Rough figures, taken from calculations and perturbed at random

Compound  Symmetry  Case  Method  Remark  Result
4H-SiC  P63mc  Ti on Si's site next to interstitial C  approximate HSE06  -  binding energy (positive if they attract) (Ti_Si(0) + C_i(+2) → Ti_Si–C_i(+2)) 0.88 eV
β-Ga2O3  -  first-neighbour pair formed by the Zr-on-Ga substitution and a single Fe atom replacing Ga  approximate HSE06  -  complex binding energy with E_F at mid-gap 0.17 eV
cubic Y2O3  Ia-3  missing yttrium atom beside a zirconium atom occupying an yttrium site  approximate HSE06  -  binding energy when E_F lies at mid-gap 1.05 eV
wurtzite ZnO  -  Ag_Zn-Li_Zn pair  approximate HSE06  a level of Li_Zn(0) may be missing; Li_Zn probably holds its hole too weakly here  neutral binding energy 0.72 eV
zinc-blende CdTe  F-43m  V_Cd defect immediately neighbouring I at a site normally held by Te  approximate HSE06  -  binding energy evaluated at the valence band's top 0.42 eV
silicon  -  one Au atom in place of a host Si atom and N occupying one Si site side by side  approximate HSE06  -  pair binding energy (Au_Si(-1) + N_Si(0) → Au_Si–N_Si(-1)) 1.98 eV
m-ZrO2  -  Ge on the Zr site beside Al on the Zr site  approximate HSE06  -  energy released by the reaction Al_Zr(-1) + Ge_Zr(0) → Al_Zr–Ge_Zr(-1) -0.11 eV
zinc-blende GaAs  -  1NN complex of C at a site normally held by As with a single As vacancy  approximate HSE06  v_As can rearrange into a lower defect  binding energy (positive if they attract) (Fermi level at the conduction band's bottom) -0.45 eV